Formula & Space group & Functional & max. phononic bandgap width [cm^-1] \\
\hline
Sr2GaSbSe5 & Cmc21 & ML-r2SCAN+rVV10 & 14 \\